# Approximate values from a learned model for materials that may not exist (not simulated directly)

According to ML-DFT (r2SCAN), amorphous Fe61P24Ag8Ta7 (remark: a learned potential made the glass) has a mass density of 8.19 g/cm3.
According to ML-r2SCAN+rVV10, amorphous Al0.42Zr0.39Y0.19O1.695 (remark: a learned potential made the glass) has a mass density of 4.60 g/cm3.
At the ML-r2SCAN+rVV10 level, amorphous Y38Te31Se31 (remark: a learned potential made the glass) shows a mass density of 5.32 g/cm3.
At the ML-r2SCAN+rVV10 level, amorphous Mg0.55Y0.45O1.225 (remark: a learned potential made the glass) shows a mass density of 4.17 g/cm3.
According to ML-r2SCAN+rVV10, amorphous Ge24P18Te58 (remark: a learned potential made the glass) has a mass density of 5.08 g/cm3.
At the ML-r2SCAN+rVV10 level, amorphous As19In3Te78 (remark: a learned potential made the glass) shows a mass density of 5.59 g/cm3.
According to ML-DFT (r2SCAN), B11Fe70Y19 glass (remark: a learned potential made the glass) has a mass density of 6.39 g/cm3.
According to ML-r2SCAN+rVV10, amorphous Al91Sb6Si3 oxide (remark: a learned potential made the glass) has a mass density of 3.47 g/cm3.
According to ML-r2SCAN+rVV10, amorphous Ge25Se5Si8Te62 (remark: a learned potential made the glass) has a mass density of 5.06 g/cm3.
According to ML-r2SCAN+rVV10, amorphous Al0.9Mg0.1O1.45 (remark: a learned potential made the glass) has a mass density of 3.12 g/cm3.
According to ML-r2SCAN+rVV10, amorphous Al0.53Si0.26Hf0.21OxNy (N/(N+O) = 0.47) (remark: a learned potential made the glass) has a mass density of 4.81 g/cm3.
According to ML-DFT (r2SCAN), Co48Fe20P32 glass (remark: a learned potential made the glass) has a mass density of 7.35 g/cm3.
According to ML-r2SCAN+rVV10, amorphous As36Ge37S23Ti4 (remark: a learned potential made the glass) has a mass density of 4.36 g/cm3.
At the ML-r2SCAN+rVV10 level, amorphous P0.7Zr0.24Si0.06O2.35 (remark: a learned potential made the glass) shows a mass density of 3.07 g/cm3.
According to ML-r2SCAN+rVV10, amorphous B0.86Zn0.14O1.43 (remark: a learned potential made the glass) has a mass density of 2.35 g/cm3.
At the ML-r2SCAN+rVV10 level, amorphous Si54Te46 (remark: a learned potential made the glass) shows a mass density of 3.99 g/cm3.
At the ML-r2SCAN+rVV10 level, amorphous Si39Ge10S51 (remark: a learned potential made the glass) shows a mass density of 2.28 g/cm3.
At the ML-r2SCAN+rVV10 level, amorphous Pb0.45Te0.28Nb0.2Ti0.07O1.65 (remark: a learned potential made the glass) shows a mass density of 6.51 g/cm3.
According to ML-r2SCAN+rVV10, amorphous Se26Si16Te15Y43 (remark: a learned potential made the glass) has a mass density of 5.00 g/cm3.
According to ML-DFT (r2SCAN), Al13Mn36Ni51 glass (remark: a learned potential made the glass) has a mass density of 7.06 g/cm3.
According to ML-r2SCAN+rVV10, amorphous Si20In18Te62 (remark: a learned potential made the glass) has a mass density of 4.91 g/cm3.
At the ML-r2SCAN+rVV10 level, amorphous Si0.61Ge0.29B0.1O1.95 (remark: a learned potential made the glass) shows a mass density of 2.62 g/cm3.
According to ML-DFT (r2SCAN), amorphous Fe72C11B12Si5 (remark: a learned potential made the glass) has a mass density of 7.11 g/cm3.
According to ML-r2SCAN+rVV10, amorphous Bi35Hf25Si21Al19 oxide (remark: a learned potential made the glass) has a mass density of 6.76 g/cm3.